Surrogate-model predictions

With ML-predicted HSE06, we obtain for As on Zr's site next to Ba on Zr's site in monoclinic ZrO2 (P21/c) an association energy (positive means attraction) for (As_{Zr}-Ba_{Zr}) (q = -1) formed from As_{Zr} (q = +1) + Ba_{Zr} (q = -2) of 1.25 eV.